Properties predicted by machine learning for known or invented materials (not calculations).

Q: What does ML-DFT-r2SCAN give for MoTa<sub>4</sub>W<sub>3</sub> [#47]?
A: The bulk modulus B<sub>0</sub> is 252 GPa.

Task: estimate the ML-DFT-r2SCAN result for CoFe<sub>2</sub>O<sub>10</sub>V<sub>2</sub>Zn [#31].
Answer: ε(0) 13.9

Task: estimate the ML-DFT-r2SCAN result for an isolated Pt solute atom in Zr [#194].
Answer: solution energy relative to the elemental solute -1.28 eV

Q: What does ML-r2SCAN+rVV10 with HSE06 band edges give for the Mg<sub>Na</sub> defect in Cl<sub>6</sub>Cs<sub>2</sub>ErNa [#225] (remark: further charges may be stable; 4f levels left out)?
A: The (+/0) thermodynamic transition level above the valence band edge is 5.85 eV.